* junction between SrHf$_{0.5}$Sn$_{0.5}$O$_{3}$ and La$_{0.5}$Bi$_{0.5}$YO$_{3}$ on SrZrO$_{3}$(001): an ML model of a dielectric-dependent hybrid+SOC (remark: this method failed a lab check) VBO (SrHf$_{0.5}$Sn$_{0.5}$O$_{3}$ − La$_{0.5}$Bi$_{0.5}$YO$_{3}$) -1.5 eV
* ScAuB$_{2}$ in #225, (100) face: ML-r²SCAN γ$_{surf}$ 1.0 J/m^2
* ZrV$_{5}$P$_{3}$ in #2: ML-GGA-PBEsol incompressibility 207 GPa
* In0.375Ga0.625As/In0.625Al0.25Ga0.125P on GaAs(001): ML-HSE06+SOC (remark: this method failed a lab check) CBO (In$_{0.625}$Al$_{0.25}$Ga$_{0.125}$P − In$_{0.375}$Ga$_{0.625}$As) 0.6 eV
* hexagonal WSe$_{2}$(0001)/cubic PbTe(110) stack: ML-r2SCAN+rVV10 with HSE06 band edges VBO (WSe$_{2}$ − PbTe) -0.3 eV
* Ba2SrCa3O6 in Cmc21, temperature: 300: ML-r²SCAN κ$_{L}$ (avg., isotopically pure, 300 K, r2SCAN-BTE) 2.9 W/m-K
* Y$_{2}$Mo$_{3}$N$_{6}$ in #193: ML-HSE predicted energy gap 0.4 eV
* Hf$_{3}$Al$_{2}$Cr$_{2}$Co$_{4}$Ni$_{2}$ in #47: ML-r²SCAN E$_{f}$ -0.3 eV per atom
* amorphous Nb76N24 oxynitride with 6% N: ML-r2SCAN+rVV10 (remark: a learned potential made the glass) mass density (ρ) 4.2 g/cm³
* Al$_{0.6}$Si$_{0.4}$N$_{1.13}$/Si insulator-semiconductor interface: ML-r2SCAN with hybrid band edges (remark: a learned potential made the glass; this method failed a lab check) conduction band offset (Al$_{0.6}$Si$_{0.4}$N$_{1.13}$ minus Si) 1.2 eV
* Zn$_{2}$AuGaTe$_{4}$ in #121: ML-r2SCAN+rVV10 (remark: without LO-TO splitting) highest optical phonon frequency at Γ 203 cm⁻¹
* Li$_{2}$SiO$_{3}$(100)/Cu(001) interface: ML-r2SCAN+rVV10 with HSE06 band edges n-type SBH 3.2 eV